Estimates, from a fitted model

For each compound: ML-estimated shear modulus [GPa]; ML-estimated incompressibility [GPa]; ML-estimated formation enthalpy [eV/atom]; ML-estimated thermal conductivity [W/(m K)]; ML-estimated Young's modulus [GPa]
In0.87Pd0.13Al = 25.2 65 -0.10 44.9 71
Ni₆Ta₅ [C2/c] = 84 229 -0.27 13.3 233
Ga₀.₀₆Cu₂Ge₀.₉₄Se₃ [Imm2] = 21.9 48.0 -0.31 1.68 55
CsScF4 [P4/nmm] = 22.2 39.4 -3.89 1.94 57
CrHfCu = 65 142 -0.10 11.2 171
GdPr₂ = 17.4 32.5 -0.08 7.2 44.1
Ca₀.₀₂CrO₃Sm₀.₉₈ = 104 195 -3.18 4.18 250
Pd6Cu5 = 48.4 166 -0.12 117 137